Estimates for ideal, clean interfaces

| Compound | Theory | Remark | Work of separation [J/m²] |
|---|---|---|---|
| ScAlCO(01-12)/FeF2(001) stack | estimated r2SCAN+rVV10 | - | 1.8 |
| HfSi(110)/DyCl3(021) stack | estimated r2SCAN+rVV10 | this method failed a lab check: work of separation | 0.7 |
| MnPd(001)/Ba2PbO4(001) stack | estimated r2SCAN+rVV10 | this method failed a lab check: work of separation | 2 |
| Ni3Si(110)/Zr2Se(110) stack | estimated r2SCAN+rVV10 | - | 4.1 |
| Rh(100)/SnO2(100) stack | estimated r2SCAN+rVV10 | this method failed a lab check: work of separation | 2.1 |
| R-3c LaCuO3(11-20) on P4/mbm Nb3B2(110) | estimated r2SCAN+rVV10 | - | 5.4 |
| ZrN(100)/Pb(100) stack | estimated r2SCAN+rVV10 | - | 1.2 |
| TiIr3(100)/ZrGeTe4(010) stack | estimated r2SCAN+rVV10 | this method failed a lab check: work of separation | 2.5 |
| Cmcm YGe(111) on P21/m MoTe2(001) | estimated r2SCAN+rVV10 | - | 0.8 |
| Pm-3m ZrRh3(100) on I41/amd YSi2(103) | estimated r2SCAN+rVV10 | - | 5.3 |
| In(001)/NaScO2(10-14) stack | estimated r2SCAN+rVV10 | this method failed a lab check: work of separation | 0.5 |
| HfSi2(010)/Zr3Si(100) stack | estimated r2SCAN+rVV10 | - | 3.4 |
| NaTaO3(120)/Zr(0001) interface | estimated r2SCAN+rVV10 | this method failed a lab check: a work of adhesion's change between two substrates | 2.3 |
| Co2Si(001)/Ti2N(111) stack | estimated r2SCAN+rVV10 | - | 4.2 |
| Au(111)/TbHg(111) stack | estimated r2SCAN+rVV10 | - | 2.7 |
| Ni2Si(100)/Ag2O(110) stack | estimated r2SCAN+rVV10 | this method failed a lab check: work of separation | 2.5 |
| TaRu(101)/CdZnTe2(001) [zincblende (100)] stack | estimated r2SCAN+rVV10 | this method failed a lab check: work of separation | 1.6 |
| TiRu(111)/CoGa3(111) stack | estimated r2SCAN+rVV10 | - | 4.3 |
| Ti-terminated Ti2AlN(0001)/Mo(110) interface | estimated r2SCAN+rVV10 | this method has passed no lab check, and failed one on pairs that react | 5.8 |
| MnAs(10-10)/HgF2(110) stack | estimated r2SCAN+rVV10 | this method failed a lab check: work of separation | 2.2 |
| InTaO4(010)/Re(0001) interface | estimated r2SCAN+rVV10 | this method failed a lab check: a work of adhesion's change between two substrates | 1.9 |
| SiC(110) [F-43m]/SnTe(111) stack | estimated r2SCAN+rVV10 | - | 1.2 |
| TmIn3(111)/Tb(10-10) stack | estimated r2SCAN+rVV10 | - | 2.3 |
| TiAl(101)/Cs2TeBr6(111) stack | estimated r2SCAN+rVV10 | this method failed a lab check: work of separation | 1.1 |